ML estimates for real and hypothetical materials.

* C4H12I4PtS2 (space group P21/c), at 300 K: ML-r2SCAN+rVV10 percentage contribution of four-phonon processes to the scattering of heat-carrying phonons 17
* Nb4AlRu3S16 (space group P-1): ML-r2SCAN+rVV10 minimum unscreened plasma energy over polarizations 0.4 eV
* Al<sub>2</sub>InSnO<sub>6</sub> (space group R3), calculated at 300 K: ML-r2SCAN+U κ<sub>L</sub> at 100 nm grain size 4.2 W/(m·K)
* RbErCl<sub>4</sub> (space group P2/c): ML-r2SCAN+rVV10 ΔE(VB1–VB2) 0.00 eV
* La<sub>5</sub>Pd<sub>2</sub>O<sub>12</sub> (space group C2/m): ML-r2SCAN single-crystal elastic constant C33 209 GPa
* Sr<sub>2</sub>TaN<sub>3</sub> (space group Cmcm): ML-r2SCAN non-SOC r2SCAN band gap 1.6 eV
* Os(0001) on top of Hf-terminated HfB<sub>2</sub>(0001) (aluminium diboride structure): ML-r2SCAN+rVV10 (remark: this method failed a lab check) W<sub>ad</sub> (capped at 2γ_metal) 6 J m-2
* SrGe<sub>7</sub>P<sub>12</sub> (space group R-3): ML-r2SCAN+rVV10 and r2SCAN Fröhlich coupling constant α for electrons 0.7